Estimated by a model fitted to DFT

Within estimated r2SCAN+rVV10, Pm-3m LaZn(110) on P4/nmm SnO(001) (remark: this method failed a lab check: work of separation) is found to have a work of separation of 0.78 J/m2. Within estimated r2SCAN+rVV10, a film of SnSb₂Te₄(0001) on CaAgAs(101̄0) is found to have a work of separation of 0.82 J/m2. a film of ThTe(110) on Ir₂Si(001) was studied in estimated r2SCAN+rVV10, where its work of separation equals 3.62 J/m2. a film of cubic ZnS(110) on ZnPtF₆(011̄2) was studied in estimated r2SCAN+rVV10, where its work of separation equals 0.57 J/m2. a film of FeRh(100) on TaN(112̄0) [P6̄m2] was studied in estimated r2SCAN+rVV10, where its work of separation equals 4.48 J/m2. Within estimated r2SCAN+rVV10, a film of LuNbO₄(010) on LaVO₄(001) is found to have a work of separation of 1.05 J/m2. a film of Pd₅B₂(100) on SiSe₂(100) was studied in estimated r2SCAN+rVV10 (remark: this method failed a lab check: work of separation), where its work of separation equals 0.89 J/m2. a film of GaP(100) on Ho₂O₂Se(011̄1) was studied in estimated r2SCAN+rVV10, where its work of separation equals 0.8 J/m2. Within estimated r2SCAN+rVV10, F-43m InSb(111)A on Fm-3m Li3Sb(111) is found to have a work of separation of 1.09 J/m2. Pnma BaI2(001) on P312 SrGeTeO6(0001) was studied in estimated r2SCAN+rVV10, where its work of separation equals 1.16 J/m2. Within estimated r2SCAN+rVV10, a film of Nb₅N₆(0001) on Ta₂N(0001) is found to have a work of separation of 2.92 J/m2. a film of LaCuO₃(011̄2) on Rh(100) was studied in estimated r2SCAN+rVV10, where its work of separation equals 3.77 J/m2. Within estimated r2SCAN+rVV10, a film of Ti₂InN(0001) on Ir₂Si(010) is found to have a work of separation of 5.92 J/m2. Within estimated r2SCAN+rVV10, the Ca-terminated CaTiO₃(010)/V(110) interface (remark: this method failed a lab check: a work of adhesion's change between two substrates) is found to have a work of separation of 1.7 J/m2. Within estimated r2SCAN+rVV10, a film of TaIr₃(111) on SrTe(100) (remark: this method failed a lab check: work of separation) is found to have a work of separation of 1.43 J/m2. Within estimated r2SCAN+rVV10, Cmcm TiSi2(021) on R-3m RbTmS2(0001) (remark: this method failed a lab check: work of separation) is found to have a work of separation of 0.34 J/m2. a film of NiS(022̄1) on Sr₃Sn₂O₇(100) was studied in estimated r2SCAN+rVV10 (remark: this method failed a lab check: work of separation), where its work of separation equals 0.65 J/m2. a film of Ti₃O(101̄0) on Ta₂Ni(101) was studied in estimated r2SCAN+rVV10, where its work of separation equals 4.14 J/m2. a film of BiOI(001) on GeF₂(100) was studied in estimated r2SCAN+rVV10, where its work of separation equals 0.14 J/m2. Within estimated r2SCAN+rVV10, F-43m BeTe(100) on Pm-3m BaSnO3(100) is found to have a work of separation of 2.06 J/m2. a film of InNbO₄(110) on YAlO₃(100) was studied in estimated r2SCAN+rVV10, where its work of separation equals 2.24 J/m2. Within estimated r2SCAN+rVV10, the polar orthorhombic hafnia-type HfO₂(210)/Pt₃Sn(111) interface (remark: this method failed a lab check: a work of adhesion's change between two substrates) is found to have a work of separation of 1.25 J/m2. Within estimated r2SCAN+rVV10, a film of Mo₃Ge(110) on BaAgSb(101̄0) (remark: this method failed a lab check: work of separation) is found to have a work of separation of 1.81 J/m2. Within estimated r2SCAN+rVV10, a film of MnPt(001) on CuAlSe₂(110) (remark: this method failed a lab check: work of separation) is found to have a work of separation of 1.66 J/m2.